Learned estimates of DFT results for materials that may not exist.

Formula; Theory; Remark; Static dielectric constant
amorphous Al42N38Na20 oxide; ML-r2SCAN; a learned potential made the glass; 6.73
amorphous Sb39Se47S14; ML-r2SCAN; a learned potential made the glass; 27.4
Al22Si21.1O20.5N36.4 glass; ML-r2SCAN; a learned potential made the glass; 8.9
W18.9Nb7O74.1 glass; ML-r2SCAN; a learned potential made the glass; 13.5
amorphous Zr47Se53; ML-r2SCAN; a learned potential made the glass; 20.3
amorphous Ta45Sc31Hf24 oxide; ML-r2SCAN; a learned potential made the glass; 19.5
B17.3Si16.2La3.3O63.2 glass; ML-r2SCAN; a learned potential made the glass; 5.09
B17.5La11Zr9.5O61.9 glass; ML-r2SCAN; a learned potential made the glass; 15.1
Hf25.7Si10.5O46.6N17.2 glass; ML-r2SCAN; a learned potential made the glass; 16.4
Hf31.2Al12.1O8.5N48.1 glass; ML-r2SCAN; a learned potential made the glass; 22.2
amorphous Y79Zr13P8 oxide; ML-r2SCAN; a learned potential made the glass; 18.1
Al21.1Sr16Si5.1O57.8 glass; ML-r2SCAN; a learned potential made the glass; 9.5